Estimated by a model fitted to DFT

Q: What does ML-predicted r²SCAN+rVV10 give for I4/mcm Mo5Si3(101) on Fm-3m Pb(111)?
A: The work of separation is 2.1 J/m².

Task: estimate the ML-predicted r²SCAN+rVV10 result for a RbGeI$_{3}$ (110)/cubic CuI (110) stack.
Answer: work of separation 0.2 J/m²

Q: What does ML-predicted r²SCAN+rVV10 give for a CoB (001)/Na (111) stack?
A: The work of separation is 1.8 J/m².

Q: What does ML-predicted r²SCAN+rVV10 give for an In$_{4}$Sn$_{3}$O$_{12}$ (01$\bar{1}$)/Ar (111) stack?
A: The work of separation is 0.2 J/m².

Q: What does ML-predicted r²SCAN+rVV10 give for the CuAu (101)–Si$_{3}$N$_{4}$ (0001) (α-silicon nitride structure) interface (remark: this method failed its lab check)?
A: The work of separation is 1.2 J/m².

Task: estimate the ML-predicted r²SCAN+rVV10 result for a Ta$_{2}$C (0001)/NbAs$_{2}$ (001) stack.
Answer: work of separation 4.3 J/m²

Q: What does ML-predicted r²SCAN+rVV10 give for a SrZn$_{2}$P$_{2}$ (0001)/Ta$_{3}$N$_{5}$ (001) stack?
A: The work of separation is 1.4 J/m².

Task: estimate the ML-predicted r²SCAN+rVV10 result for a NdGa$_{2}$ (10$\bar{1}$2)/Zr$_{2}$Si (211) stack.
Answer: work of separation 2.7 J/m²

Q: What does ML-predicted r²SCAN+rVV10 give for a Pd$_{2}$B (010)/CuScS$_{2}$ (11$\bar{2}$0) stack (remark: this method failed a lab check: work of separation)?
A: The work of separation is 1.4 J/m².

Q: What does ML-predicted r²SCAN+rVV10 give for a PtCoO$_{2}$ (01$\bar{1}$2)/FeSi (110) stack (remark: this method failed a lab check: work of separation)?
A: The work of separation is 2.7 J/m².

Task: estimate the ML-predicted r²SCAN+rVV10 result for an Ag (111)/Li$_{2}$Se (111) stack (remark: this method failed a lab check: work of separation).
Answer: work of separation 0.6 J/m²

Task: estimate the ML-predicted r²SCAN+rVV10 result for a Ti$_{2}$Se (010)/SmSI (0001) stack (remark: this method failed a lab check: work of separation).
Answer: work of separation 0.9 J/m²

Q: What does ML-predicted r²SCAN+rVV10 give for Pb(111) on Zr-ended SrZrO3(101) (orthorhombic perovskite structure) (remark: this method failed a lab check: a work of adhesion's change between two substrates)?
A: The work of separation is 0.6 J/m².

Task: estimate the ML-predicted r²SCAN+rVV10 result for an Y$_{2}$MoO$_{6}$ (100)/BaSrTi$_{2}$O$_{6}$ (110) [perovskite (100)] stack.
Answer: work of separation 1.5 J/m²

Task: estimate the ML-predicted r²SCAN+rVV10 result for R-3c LaCuO3(01-12) on P-43m Cu3VS4(110) (remark: this method failed a lab check: work of separation).
Answer: work of separation 1.1 J/m²

Task: estimate the ML-predicted r²SCAN+rVV10 result for P63/mmc RhTe(10-11) on I4/mmm ZrAl3(101).
Answer: work of separation 3.3 J/m²

Task: estimate the ML-predicted r²SCAN+rVV10 result for a Sc$_{2}$C (0001)/BAs (111)A stack (remark: this method failed a lab check: work of separation).
Answer: work of separation 4.1 J/m²

Q: What does ML-predicted r²SCAN+rVV10 give for a Be (0001)/PbS (110) stack (remark: this method failed a lab check: work of separation)?
A: The work of separation is 0.8 J/m².

Task: estimate the ML-predicted r²SCAN+rVV10 result for a PdGe (101)/Ta$_{3}$B$_{2}$ (111) stack.
Answer: work of separation 3.5 J/m²

Q: What does ML-predicted r²SCAN+rVV10 give for a Pt (111)/Ag$_{2}$O (110) stack (remark: this method failed a lab check: work of separation)?
A: The work of separation is 2.2 J/m².

Q: What does ML-predicted r²SCAN+rVV10 give for Pbcn V2C(110) on P42/n Nb3Si(110)?
A: The work of separation is 4.6 J/m².

Task: estimate the ML-predicted r²SCAN+rVV10 result for an YB$_{12}$ (110)/VIr$_{3}$ (110) stack.
Answer: work of separation 4.5 J/m²

Task: estimate the ML-predicted r²SCAN+rVV10 result for R-3m SrCN2(11-20) on P42/mnm ZnSb2O6(101).
Answer: work of separation 0.9 J/m²

Q: What does ML-predicted r²SCAN+rVV10 give for a Ta$_{2}$Si (112)/InOF (100) stack (remark: this method failed a lab check: work of separation)?
A: The work of separation is 3.3 J/m².

Task: estimate the ML-predicted r²SCAN+rVV10 result for Pm-3m YPt3(110) on P-3m1 Pr2O2S(0001) (remark: this method failed a lab check: work of separation).
Answer: work of separation 1.7 J/m²

Task: estimate the ML-predicted r²SCAN+rVV10 result for a LuPd (100)/W$_{5}$Si$_{3}$ (100) stack.
Answer: work of separation 3.4 J/m²

Q: What does ML-predicted r²SCAN+rVV10 give for Be(0001) on BaO(001) (rock salt structure) (remark: this method failed a lab check: a work of adhesion's change between two substrates)?
A: The work of separation is 0.7 J/m².

Task: estimate the ML-predicted r²SCAN+rVV10 result for a V$_{3}$Sn (111)/Sn (101) stack.
Answer: work of separation 2.8 J/m²

Task: estimate the ML-predicted r²SCAN+rVV10 result for Fd-3m SrPd2(111) on I4/mcm Ta5Si3(101).
Answer: work of separation 2.8 J/m²

Task: estimate the ML-predicted r²SCAN+rVV10 result for an AlTi$_{4}$N$_{3}$ (0001)/ZnSe (111)A stack (remark: this method failed a lab check: work of separation).
Answer: work of separation 2.7 J/m²

Task: estimate the ML-predicted r²SCAN+rVV10 result for the Au (111)–NaTaO$_{3}$ (001) (orthorhombic perovskite structure) interface (remark: this method failed a lab check: a work of adhesion's change between two substrates).
Answer: work of separation 0.6 J/m²

Q: What does ML-predicted r²SCAN+rVV10 give for a Ta (110)/K$_{2}$PtS$_{2}$ (001) stack (remark: this method failed a lab check: work of separation)?
A: The work of separation is 0.4 J/m².